# Learned estimates of DFT results

1. GaZn2NbSc2La2 (P1, no. 1): ML-r2SCAN E_coh with spin-orbit coupling 3.8 eV/atom
2. Au16NiTl7Cs8O16 (P-1, no. 2): ML-r²SCAN+rVV10 E_coh with spin-orbit coupling 3.5 eV/atom
3. Ba3PtIn (C2/m): ML-r2SCAN E_coh with spin-orbit coupling 3.3 eV/atom
4. Zn2Ag2La (I4/mmm, no. 139): ML-r2SCAN E_coh with spin-orbit coupling 2.8 eV/atom
5. ZnZrHf2 (P4/mmm, no. 123): ML-r2SCAN E_coh with spin-orbit coupling 4.9 eV/atom
6. Pb2SeF2 (I4/mmm, no. 139): ML-r²SCAN+rVV10 E_coh with spin-orbit coupling 3.3 eV/atom
7. Al4Zn6Sb5Ir5 (Pnma): ML-r2SCAN E_coh with spin-orbit coupling 3.8 eV/atom
8. Sn9Zn10Sr10Ge6 (Cmmm, no. 65): ML-r2SCAN E_coh with spin-orbit coupling 2.9 eV/atom
9. PbBi4S7 (Cm, no. 8): ML-r²SCAN+rVV10 E_coh with spin-orbit coupling 3.0 eV/atom
10. CaPt2Zn4 (Pc): ML-r2SCAN E_coh with spin-orbit coupling 3.2 eV/atom
11. Sn2Ba3As4 (C2/c, no. 15): ML-r²SCAN+rVV10 E_coh with spin-orbit coupling 3.8 eV/atom
12. Sn6Ag6Ba (Immm, no. 71): ML-r2SCAN E_coh with spin-orbit coupling 3.0 eV/atom
13. In2AuSr3Ba3 (P-62m, no. 189): ML-r2SCAN E_coh with spin-orbit coupling 2.6 eV/atom
14. IrAlCr2 (Cmmm, no. 65): ML-r2SCAN E_coh with spin-orbit coupling 4.6 eV/atom
15. Ga8Cu3Ni2 (Cmmm, no. 65): ML-r2SCAN E_coh with spin-orbit coupling 3.5 eV/atom
16. Ga2NiTi2 (P4/mbm, no. 127): ML-r2SCAN E_coh with spin-orbit coupling 4.4 eV/atom
17. KNaP4Ir4 (P-31m, no. 162): ML-r2SCAN E_coh with spin-orbit coupling 4.8 eV/atom
18. PtZnMg14 (Amm2, no. 38): ML-r2SCAN E_coh with spin-orbit coupling 2.0 eV/atom
19. ZnEuCs2As2 (Pmc2_1, no. 26): ML-r²SCAN+rVV10 E_coh with spin-orbit coupling 2.8 eV/atom
20. Ba3As (Pnma, no. 62): ML-r²SCAN+rVV10 E_coh with spin-orbit coupling 3.2 eV/atom
21. SnIn2Ge (P2_1/m, no. 11): ML-r2SCAN E_coh with spin-orbit coupling 2.8 eV/atom
22. AgTaSn4 (Pmmm): ML-r2SCAN E_coh with spin-orbit coupling 3.6 eV/atom
23. TiMgB4 (Cmmm, no. 65): ML-r2SCAN E_coh with spin-orbit coupling 5.7 eV/atom
24. MgPAl4Ga2 (R-3m, no. 166): ML-r2SCAN E_coh with spin-orbit coupling 3.3 eV/atom
25. Zn2Rh3Si (Cmmm, no. 65): ML-r2SCAN E_coh with spin-orbit coupling 4.6 eV/atom
26. Bi3In7 (C2/m, no. 12): ML-r2SCAN E_coh with spin-orbit coupling 2.1 eV/atom
27. HfMg5CaGa4 (P-6m2, no. 187): ML-r2SCAN E_coh with spin-orbit coupling 2.8 eV/atom
28. Sc2NiZnC (P4/mmm): ML-r2SCAN E_coh with spin-orbit coupling 4.8 eV/atom
29. Pb5Ta (Cmmm, no. 65): ML-r2SCAN E_coh with spin-orbit coupling 2.8 eV/atom
30. Rh3PtFeZnAc3 (P6/mmm, no. 191): ML-r2SCAN E_coh with spin-orbit coupling 4.8 eV/atom
31. In5MgSr12 (Immm, no. 71): ML-r2SCAN E_coh with spin-orbit coupling 2.2 eV/atom
32. Rb2KI3 (P-3m1, no. 164): ML-r²SCAN+rVV10 E_coh with spin-orbit coupling 2.7 eV/atom